Estimated by a model fitted to DFT

Calculations on Li on Ga's site next to Ta on Ga's site in β-Ga2O3 with ML-estimated HSE06 (remark: shallow levels aren't counted) yield a transition level above valence band (+1/0) of 0.91 eV.

Calculations on the F_O-N_i complex in polar orthorhombic HfO2 with surrogate HSE06 (remark: shallow levels aren't counted) yield a position of the +3/+2 level above the VBM of 1.75 eV.

With surrogate HSE06, we obtain for In on Ga's site next to Ti on Ga's site in zinc-blende GaAs (remark: shallow levels aren't counted) a transition level for +1/0 relative to the VBM of 0.68 eV.

Calculations on a N atom occupying a Si site paired with an extra, interstitial O atom in beta-Si3N4 in P63/m with surrogate HSE06 (remark: shallow levels aren't counted) yield a ε(-3/-4) referenced to the valence band edge of 4.59 eV.

With ML-predicted HSE06, we obtain for the nearest-neighbour pair of a single Mg atom replacing Al and the Si-on-O substitution in α-Al2O3 (remark: shallow levels aren't counted) a -1/-2 charge-state transition energy above the VBM of 4.87 eV.

With ML-HSE06, we obtain for the Fe_Si-P_Si pair in low quartz (SiO2) (remark: shallow levels aren't counted) a E(0/-2) − E_VBM of 6.72 eV.

With ML-HSE06, we obtain for the Sn_C-H_i complex in 4H-SiC in P63mc (remark: shallow levels aren't counted) an energy of the +2/+1 transition above the valence band top of 0.05 eV.

With estimated HSE06, we obtain for the Ca_In substitutional defect paired with Ge on the In sublattice at nearest-neighbour distance in bixbyite In2O3 (remark: shallow levels aren't counted) a transition level above valence band (+1/0) of 0.47 eV.

Calculations on Se at a site normally held by O with Ti occupying one Hf site as its nearest neighbour in HfZrO4 in Pc (an ordered alloy) with estimated HSE06 (remark: shallow levels aren't counted) yield a -1/-2 level relative to the VBM of 4.99 eV.

Calculations on a cobalt atom at an interstitial site beside a calcium atom occupying a zinc site in InGaZnO4 in P2/m (an ordered alloy) with surrogate HSE06 (remark: shallow levels aren't counted) yield a location of ε(+3/+2) above the valence band edge of 0.31 eV.

Calculations on a complex of an extra N atom between lattice sites and I on the O sublattice at nearest-neighbour separation in hexagonal La2O3 in P-3m1 with ML-predicted HSE06 (remark: shallow levels aren't counted) yield a ε(+3/+2) − E_V of 1.71 eV.

With ML-estimated HSE06, we obtain for a nearest-neighbor pair of oxygen replacing a silicon atom and silver replacing a silicon atom in Si-I (remark: shallow levels aren't counted) a position of the 0/-1 level above the VBM of 0.83 eV.

With ML-predicted HSE06, we obtain for the F_O-Re_Zn pair in wurtzite ZnO (remark: shallow levels aren't counted) a thermodynamic +4/+3 level above the valence band of 0.65 eV.

With estimated HSE06, we obtain for substitutional Si on the O site directly beside one In atom in place of a host Sn atom in litharge-type SnO (remark: shallow levels aren't counted) an energy of the +4/+3 transition above the valence band top of 0.08 eV.

Calculations on the Hf_Al-Co_i complex in wurtzite AlN with ML-HSE06 (remark: shallow levels aren't counted) yield a ε(+2/+1) above the valence band maximum of 3.57 eV.

Calculations on the nearest-neighbour configuration of substitutional Cl on the N site and the Mg-on-B substitution in bulk hexagonal BN with ML-estimated HSE06 (remark: shallow levels aren't counted) yield a 0/-1 level relative to the VBM of 4.85 eV.

With estimated HSE06, we obtain for La on Mg's site next to interstitial H in B1 MgO (remark: shallow levels aren't counted) a +2/0 charge-state transition energy above the VBM of 4.2 eV.